# Properties predicted by machine learning for possibly hypothetical materials (not simulated directly)

According to ML-r2SCAN, Ag4MgSrY2 in R-3m, rhombohedral has a plasma frequency of 3.87 eV.

At the ML-r2SCAN level, ScZr4As5 in Immm shows a plasma frequency of 5.09 eV.

At the ML-r2SCAN level, In5Sn12Y5 in P-3m1, trigonal shows a plasma frequency of 3.85 eV.

According to ML-r2SCAN, Pd9TiZr2 in P4/mmm, tetragonal has a plasma frequency of 2.34 eV.

According to ML-r2SCAN, Be2CoSi in Fm-3m, cubic has a plasma frequency of 6.81 eV.

According to ML-r2SCAN+rVV10, Se3Sn in P21/m, monoclinic has a plasma frequency of 1.16 eV.

At the ML-r2SCAN level, Os2SiSrZn in I-4m2, tetragonal shows a plasma frequency of 3.01 eV.

At the ML-r2SCAN level, ordered V5Mo0.75W0.25 in P-3m1, trigonal shows a plasma frequency of 4.55 eV.

According to ML-r2SCAN, LiCaCo3P3Rh in P-6m2 has a plasma frequency of 2.93 eV.

According to ML-r2SCAN, pyrochlore Nb2O7Y2 has a plasma frequency of 1.05 eV.

At the ML-r2SCAN level, Sr2Au2Zn in C2/m shows a plasma energy in r2SCAN of 3.32 eV.

At the ML-r2SCAN level, B4MgZn2Zr in P4/mmm, tetragonal shows a plasma frequency of 4.77 eV.

According to ML-r2SCAN, ScCu6Zn2 in Immm has a plasma frequency of 5.09 eV.

At the ML-r2SCAN level, AlGeLi in P-6m2, hexagonal shows a plasma energy in r2SCAN of 2.04 eV.

According to ML-r2SCAN, LaAgSi2 in Cmcm has a plasma frequency of 3.49 eV.

At the ML-r2SCAN level, AuNi3Pt2 in P-3m1, trigonal shows a plasma frequency of 5.82 eV.